formula	space group	system	method	remark	result
GaAs–GaAs1−xSbx (x = 0.8125) heterointerface on a (001) InP substrate	-	-	ML-HSE06+SOC	this method failed a lab check	ΔE_v (GaAs relative to GaAs0.1875Sb0.8125) -0.51 eV
NbRh4Ga3	Pmma	-	ML-r²SCAN	-	resistivity ρ at 300 K 45.8 uOhm cm
La dissolved in Ag at 450 K	-	-	ML-r²SCAN	-	free energy of grain boundary segregation -0.98 eV
film of Pd(001) on Li2O(111)	-	-	ML-r2SCAN+rVV10 with HSE06 band edges	-	Schottky barrier height for electrons 4.75 eV
SrBiO3	C2/m	-	ML-r²SCAN	-	hole mass 0.82 mₑ
InFe2S3	P21/m	(100) surface, from the bulk band edges	ML-r²SCAN	-	IP 5.42 eV
Hg(NO3)2	P4_2/nmc	-	ML-r²SCAN	without LO-TO splitting	ω_max(Γ) 1485 1/cm
AcLaZr2N2O4	P21	-	ML-r²SCAN	-	m_e* 0.87 mₑ